At the ML-DFT-r2SCAN level, Sc7Ge9O24 (No. 146) shows a bulk modulus B0 of 91 GPa.

At the ML-DFT-r2SCAN level, Ti2NiPtSn2 (No. 6) shows a bulk modulus B0 of 143 GPa.

According to ML-DFT-r2SCAN, Mg4Ga12NiPt (P21/c) has a bulk modulus B0 of 74 GPa.

According to ML-DFT-r2SCAN, Sr3P2F4 (No. 21) has a bulk modulus B0 of 55 GPa.